Surrogate-model predictions

1. CuRhO2(01-12) (R-3m) with a HoTl(100) (Pm-3m) overlayer: ML-r2SCAN+rVV10 (remark: this method failed a lab check: work of separation) separation work 3.86 J/m²
2. Ge(110) (Fd-3m) with a LaCd(100) (Pm-3m) overlayer: ML-r2SCAN+rVV10 (remark: this method failed a lab check: work of separation) separation work 2.73 J/m²